Machine-learning estimates for known or invented materials (not simulated directly)

| crystal | space group | system | functional | remark | result |
|---|---|---|---|---|---|
| Ti2MoB2 | P-3 | - | ML-r2SCAN, from the Fermi surface | - | ⟨ω_p⟩ 3.84 eV |
| amorphous SiO2/HfO2 with an oxide layer of 75% Pb and 25% Sr | - | - | ML-r2SCAN | a learned potential made the glass; this method failed a lab check; the HfO2 is largely crystalline | threshold voltage shift -1.012 V |
| Ca5NiS4 | C2/m | - | ML-r2SCAN+rVV10 | - | B_0 57 GPa |
| Ca4NiPd4Pt7 | Cmcm | - | ML-r2SCAN, from the Fermi surface | - | ⟨ω_p⟩ 3.22 eV |
| Sc8CO7 | Fm-3m | - | ML-HSE06 | - | estimated bandgap 0.00 eV |
| HoScTi4B4C3 | P-3m1 | - | ML-r2SCAN | - | E_form -0.89 eV per atom |
| HfTa3Ge4Sb3Te | P4mm | - | ML-r2SCAN | - | B_0 121 GPa |
| RbCa2Br5 | Immm | - | ML-r2SCAN+rVV10 | - | CBM effective mass 0.64 m0 |
| SrGdTiVO6 | P-1 | - | ML-HSE06 | - | estimated bandgap 2.18 eV |
| NaxAg1−xTaO3 (x = 0.5)–YScxLu1−xO3 (x = 0.5) heterointerface, coherently strained to (001)-oriented LaScO3 | - | - | an ML model of a dielectric-dependent hybrid+SOC | this method failed a lab check | VBM of Na0.5Ag0.5TaO3 relative to YSc0.5Lu0.5O3 0.17 eV |
| Ge12H16PSe2 | P-1 | - | ML-r2SCAN+rVV10 | - | hole eff. mass 1.89 m0 |
| Sc4CS3 | Cmmm | - | ML-r2SCAN | - | shear modulus G 83 GPa |
| Rb2NpCrGe3PbS8 | Pm | - | ML-HSE06 | - | estimated bandgap 1.75 eV |
| amorphous Si14S55Te31 | - | - | ML-r2SCAN+D3 | a learned potential made the glass | energy of formation -0.20 eV per atom |
| NbRu on amorphous Al2O3 | - | - | ML-r2SCAN | a learned potential made the glass | ideal work of separation with unrelaxed surfaces 2.43 J/m² |
| PtPSb | P21/c | (112) surface | ML-RPBE | - | work function 4.66 eV |
| ZrAg on InGaAs2(001) | - | - | ML-r2SCAN with HSE06 band edges | this method failed a lab check | electron Schottky barrier -0.21 eV |
| Mg10As2S7 | P21/m | - | ML-HSE06 | - | estimated bandgap 2.10 eV |
| a-Si-Nb-Y-O (cation ratio Si:Nb:Y = 76:14:10) | - | - | ML-r2SCAN | a learned potential made the glass | static relative permittivity 5.98 |
| a-Se-Zn-Ge-Sb (23 at.% Zn, 8 at.% Ge and 4 at.% Sb, balance Se) | - | - | ML-r2SCAN+rVV10 | a learned potential made the glass | formation energy E_f -0.34 eV per atom |
| La4SiBiTe2 | P2/m | - | ML-r2SCAN+rVV10 | - | plasma energy 2.99 eV |
| CoGeAs4 | P21/c | - | ML-r2SCAN | - | estimated bandgap 0.00 eV |
| Cs6Nb9Cr2Cl21O21 | C2/c | (11-1) facet, from the bulk band edges | ML-r2SCAN+rVV10 | - | ionization energy 7.02 eV |
| Na3Ag3Cr2F12 | Pnnn | - | ML-r2SCAN+U | without LO-TO splitting | top zone-centre optical mode 567 cm-1 |
| Au(001) on KCl(110) (rock salt structure) | - | - | ML-r2SCAN+rVV10 | this method failed a lab check | work of separation W_sep 0.45 J/m² |
| BeCu on AlSb(110) | - | - | ML-r2SCAN | - | interface energy per unit area 1.22 J/m² |
| C18H17Cl2BrO5 | P1 | - | ML-r2SCAN+rVV10 | - | CBM effective mass 9.6 m0 |
| In0.4375Ga0.5625As0.4375Sb0.5625–AlxGa1−xSb (x = 0.625) heterointerface, coherently strained to (110)-oriented GaSb | - | - | ML-HSE06+SOC | this method failed a lab check | VBM of In0.4375Ga0.5625As0.4375Sb0.5625 relative to Al0.625Ga0.375Sb 0.04 eV |
| NiSn(NbO4)2 | P21/m | - | ML-r2SCAN+U | - | shear modulus G 74 GPa |
| Ni8Mg3Ga4Sn2Ge2 | R3m | - | ML-r2SCAN | - | E_form -0.31 eV per atom |
| ErSi on F-terminated diamond(001) | - | - | ML-r2SCAN with HSE06 band edges | this method failed a lab check; 4f levels left out | electron Schottky barrier 0.43 eV |
| a-TiYAlON (23.6 at.% Ti, 9.2 at.% Y, 7.2 at.% Al, 36.6 at.% O and 23.4 at.% N) | - | - | ML-r2SCAN | a learned potential made the glass | static relative permittivity 25.2 |